{"compound": "tetragonal Mg2CrF6", "space_group": "P42/mnm", "method": "ML-r2SCAN+U shifted to the HSE06 gap", "predicted onset above band gap [eV]": 2.069}
{"compound": "HoBi2CuO2Se2", "space_group": "P-4m2", "method": "ML-r2SCAN shifted to the HSE06 gap + spin-orbit coupling", "birefringence at long wavelengths": 0.194}
{"compound": "monoclinic Sc3TiV8O18", "space_group": "P2/c", "method": "ML-r2SCAN+U", "highest longitudinal phonon frequency at gamma [cm-1]": 716}
{"compound": "hexagonal La3AgSnS7", "space_group": "P63", "method": "ML-r²SCAN", "predicted least direct gap slope with log volume [eV]": -0.19}
{"compound": "P4/mmm FePt(001) on Fm-3m KI(110)", "method": "ML-r2SCAN+rVV10", "shortest distance across [Å]": 2.96}
{"compound": "SrCuLaOTe2", "space_group": "C2", "method": "ML-r²SCAN", "hole Frohlich coupling": 1.46}
{"compound": "orthorhombic Y2TiSe5", "space_group": "Pnma", "method": "ML-HSE", "refractive index": 3.15}
{"compound": "Yb4Ti3Hg4Pd", "space_group": "P-62m", "method": "ML-r²SCAN", "mean interband ε2 from 800 to 2500 nm": 42.5}
{"compound": "junction between AlAs1−xSbx (x = 0.5625) and CdS1−xSex (x = 0.1875) grown on InAs(001)", "method": "ML-HSE06 + spin-orbit coupling", "predicted second layer's gap [eV]": 1.71}
{"compound": "orthorhombic BiS4Te5", "space_group": "Immm", "system": "V(Bi)^× center", "method": "ML-r2SCAN+rVV10", "change of the net moment by a vacancy [μB]": -0.001}
{"compound": "rhombohedral Al3Ti(PO4)6", "space_group": "R3", "method": "ML-r2SCAN+U", "mean sound speed [km/s]": 4.32}
{"compound": "SrGa2S4", "space_group": "Pnma", "system": "neutral Ga vacancy, Ga-rich", "method": "ML-r²SCAN", "unrelaxed formation energy [eV]": 5.8}